Within ML-r2SCAN + spin-orbit coupling, PbIn<sub>2</sub>Nb<sub>4</sub>Sr<sub>24</sub>O<sub>36</sub> [Cm] is found to have a conduction spin splitting of 0.3 meV.
Within ML-DFT-r2SCAN, CuRbOTe [P4/nmm] is found to have a resistivity times mean free path along best axis of 15.1 ×10⁻¹⁶ Ω m².
YTi<sub>3</sub>N<sub>2</sub> [Pm] was studied in ML-DFT-r2SCAN, where its volume equals 14.3 Å³/atom.
Ta<sub>4</sub>Sr<sub>5</sub>O<sub>15</sub> [R-3m] was studied in ML-DFT-HSE06, where its predicted least direct gap equals 4.78 eV.